Estimates, from a fitted model

For each compound: ML-estimated Debye temperature [K]; ML-estimated temperature of fusion [kelvins]
LaDySSeO: 270, 1900
Al1 La1 P1: 350, 1800
I4/m Nb4.77S3.25Se0.75: 350, 1900
Fe2 Sb1 (P4/nmm): 260, 1200
Ag2 In1 Ti1: 220, 1300
In1 S8 Ta4: 250, 1700
Fe1 Mg2: 390, 1100
Ag1 Cu4 Mn1: 290, 1100